Estimated by a model fitted to DFT

1. 4H-SiC (P63mc), extra, interstitial Na atom beside a F atom occupying a C site: estimated HSE06 neutral-state association energy 1.96 eV
2. α-Al2O3, P_O substitutional defect paired with substitutional Fe on the Al site at nearest-neighbour distance: estimated HSE06 binding energy (attraction positive) for Fe_Al(+1) + P_O(+3) → Fe_Al–P_O(+4) 1.28 eV
3. polar orthorhombic HfO2, complex of niobium replacing a hafnium atom and an Y_Hf substitution: estimated HSE06 binding energy (positive if they attract) (Fermi level at the conduction band's bottom) -0.45 eV